Estimated by a model fitted to DFT

compound  case  functional  result
monoclinic HfO2  Mo on Hf's site next to Sr on Hf's site  ML-estimated HSE06  binding energy with the Fermi level at the host's own trapped hole's level -0.53 eV
4H-SiC  complex of substitutional scandium on the silicon sublattice and an extra, interstitial hydrogen atom  surrogate HSE06  Fermi-level-dependent binding energy at mid-gap 1.69 eV